Machine-learning estimates, not calculations

compound & system & theory & charge-conserving binding energy for Ni_C(+1) + Sc_C(0) → Ni_C–Sc_C(+1) [eV] \\
\hline
diamond (C) & Ni substituting for C next to Sc on the C site & surrogate HSE06 & 4.76 \\